Surrogate-model predictions for possibly hypothetical materials:

When orthorhombic CoYbS<sub>3</sub> (space group Pnma) is calculated with ML-r²SCAN+U (remark: without LO-TO splitting), the top zone-centre optical mode is 364 cm⁻¹. We ran ML-r²SCAN+rVV10 on GeSiSe3 (space group C2/m) (remark: without LO-TO splitting) and found that its top zone-centre optical mode is 470 cm⁻¹. We ran ML-r2SCAN on LaBS3O12 (space group C2/c) (remark: without LO-TO splitting) and found that its top zone-centre optical mode is 1406 cm⁻¹. We ran ML-HSE06 on C8H8B2F4 (space group P21/c) (remark: without LO-TO splitting) and found that its top zone-centre optical mode is 3019 cm⁻¹. We ran ML-r2SCAN on rhombohedral Cu<sub>7</sub>Zn<sub>7</sub>Nb<sub>6</sub>Sc<sub>6</sub> (space group R-3m) (remark: without LO-TO splitting) and found that its top zone-centre optical mode is 281 cm⁻¹. When trigonal Ba<sub>10</sub>GeSb<sub>6</sub>S<sub>2</sub>O<sub>9</sub> (space group P-31m) is calculated with ML-r²SCAN+rVV10 (remark: without LO-TO splitting), the top zone-centre optical mode is 603 cm⁻¹. When orthorhombic OsCs<sub>3</sub>O<sub>5</sub> (space group Cmcm) is calculated with ML-r2SCAN (remark: without LO-TO splitting), the top zone-centre optical mode is 869 cm⁻¹. We ran ML-r2SCAN on monoclinic CuCoCr<sub>2</sub>P<sub>4</sub>Se<sub>12</sub> (space group C2/c) (remark: without LO-TO splitting) and found that its top zone-centre optical mode is 482 cm⁻¹.